# A fitted model's guesses (not first-principles results)

We ran ML-r2SCAN meta-GGA on NbC on BP(110) and found that its interface energy is 1.46 J/m².
We ran ML-r²SCAN+rVV10 on TiO2–WO3 glass (88 mol% TiO2, 12 mol% WO3) (remark: a learned potential made the glass) and found that its modulus of elasticity in tension is 105 GPa.